Output of a DFT surrogate (not first-principles results)

compound	symmetry	method	tensile modulus [GPa]
orthorhombic Sc-Cr-Ni-W compound Sc₁₁Cr₉Ni₄W	Cmmm	ML-r2SCAN+rVV10	122